Properties predicted by machine learning for materials that may not exist

[ML-r2SCAN] CoSc3 (P42/mnm), Co and Sc on each other's sites, charge: 0: defect formation energy E_form of a closely spaced antisite pair = 2.72 eV
[ML-r2SCAN] Ir3Ga (C2/m), single Ir ↔ Ga site swap, charge: 0: defect formation energy E_form of a closely spaced antisite pair = 0.58 eV
[ML-r2SCAN] NiInGe (Pbcm), single In ↔ Ge site swap, charge: 0: defect formation energy E_form of a closely spaced antisite pair = 0.39 eV
[ML-r2SCAN+rVV10] NbNiSe5 (Cmcm), single Nb ↔ Ni site swap, charge: 0: defect formation energy E_form of a closely spaced antisite pair = 2.36 eV